Neural-network predictions for known or invented materials (not calculations)

ML-HSE06 run on orthorhombic HBO2(001) (P2_12_12_1, no. 19), from the bulk band edges finished: E_vac − E_VBM = 9.47 eV
ML-HSE06 run on RbP7 (Pbcm), (110) surface, from the bulk band edges finished: E_vac − E_VBM = 4.46 eV
ML-r²SCAN+U run on BaMnO3 (Pnma), (100) surface, from the bulk band edges finished: E_vac − E_VBM = 5.89 eV
ML-HSE06 run on orthorhombic CsCu5Te3(101) (Pmma, no. 51), from the bulk band edges finished: E_vac − E_VBM = 3.92 eV
ML-r²SCAN+rVV10 run on Al2Te5 (C2/m), (001) surface, from the bulk band edges finished: E_vac − E_VBM = 5.03 eV
ML-HSE06 run on BeGa2Te2 (P21/c), (10-1) surface, from the bulk band edges finished: E_vac − E_VBM = 4.82 eV
ML-r²SCAN+rVV10 run on Chevrel-phase ThMo6S8(0001), from the bulk band edges finished: E_vac − E_VBM = 4.70 eV
ML-r²SCAN+rVV10 run on tetragonal K2SeI6(112) (P4/mnc, no. 128), from the bulk band edges finished: E_vac − E_VBM = 6.20 eV
ML-HSE06 run on tetragonal GeO2(110) (I-42d, no. 122), from the bulk band edges finished: E_vac − E_VBM = 10.84 eV
ML-HSE06 run on orthorhombic Li3TlI4O8F8(100) (Pnma, no. 62), from the bulk band edges finished: E_vac − E_VBM = 8.18 eV
ML-HSE06 run on orthorhombic Zn2OS(101) (Pmmn, no. 59), from the bulk band edges finished: E_vac − E_VBM = 6.43 eV
ML-HSE06 run on orthorhombic Ba4GeSiSe8(010) (Pmc2_1, no. 26), from the bulk band edges finished: E_vac − E_VBM = 5.03 eV
ML-r2SCAN run on Li6BiF12 (P-1), (001) surface, from the bulk band edges finished: E_vac − E_VBM = 8.59 eV
ML-HSE06 run on cubic GaAl31N32(100) (P-43m, no. 215), from the bulk band edges finished: E_vac − E_VBM = 6.32 eV
ML-HSE06 run on tetragonal ZnIn2GeSb4(101) (I-42m, no. 121), from the bulk band edges finished: E_vac − E_VBM = 4.63 eV
ML-r²SCAN+rVV10 run on monoclinic C17H21BrO(011) (P2_1, no. 4), from the bulk band edges finished: E_vac − E_VBM = 5.43 eV